Values estimated by a neural network for possibly hypothetical materials (not simulated directly)

tetragonal CdZn$_2$SiAs$_2$S$_2$ (P$\bar{4}$m2, tetragonal) / ML-r²SCAN / K$_0$: 71 GPa
rhombohedral MnGe$_2$Cl$_6$ (R$\bar{3}$, rhombohedral) / ML-r2SCAN+rVV10, without spin-orbit coupling, over all directions / CBM effective mass: 1.04 mₑ
P-3m1 Sc2C(0001) on R-3m CdCN2(01-12) / ML-r2SCAN+rVV10 with HSE06 band edges (remark: this method failed a lab check) / n-type Schottky barrier height: 1.46 eV
crystalline Sr on amorphous SiO2 / ML-r²SCAN (remark: a learned potential made the glass) / unrelaxed interfacial separation energy per unit area: 3.29 J m⁻²
monoclinic NbIn$_2$SiAsOs$_3$ (P2$_1$, monoclinic) / ML-r²SCAN / shear modulus μ: 77 GPa
amorphous Si-La-Bi-O (cation ratio Si:La:Bi = 90:7:3) / ML-r²SCAN (remark: a learned potential made the glass) / ε(0): 5.01
Pd (Fm-3m), dilute Sb solute / ML-r²SCAN / solution enthalpy referenced to the pure solute element: -1.73 eV
ZrTi4Pd3Se16 (P2/m) / ML-HSE06 / predicted bandgap energy: 0.00 eV
orthorhombic La$_2$Nb$_4$Ge$_3$Si (P2$_1$2$_1$2$_1$, orthorhombic) / ML-r²SCAN / bare plasma frequency ω$_{pl}$: 2.34 eV
molybdenum containing dissolved carbon at 800 kelvin / ML-r²SCAN / free energy change per solute atom on segregation from the bulk to grain boundaries: -2.22 eV
amorphous Ga$_{36}$Ge$_9$Si$_{15}$Sn$_{40}$ alloy / ML-r²SCAN (remark: a learned potential made the glass) / ε(0): 23.6
tetragonal Zr$_2$Ni$_2$Bi (P4/mbm, tetragonal) / ML-r²SCAN / predicted bandgap energy: 0.00 eV